Neural-network predictions for materials that may not exist

Task: estimate the ML-r²SCAN+rVV10 result for 2L-PdTe (remark: this method failed a lab check).
Answer: interlayer separation energy 0.761 J/m2